Surrogate-model predictions

When the P$\bar{6}$m2 WC(10$\bar{1}$0)/F$\bar{4}$3m TiPtGe(110) interface is calculated with ML-predicted r²SCAN+rVV10 (remark: this method failed a lab check: work of separation), the work of separation (WoS) is 3.77 J/m2.
We ran ML-predicted r²SCAN+rVV10 on the Fd$\bar{3}$m Si(100)/Pnma BaCu$_2$S$_2$(001) interface and found that its work of separation (WoS) is 1.82 J/m2.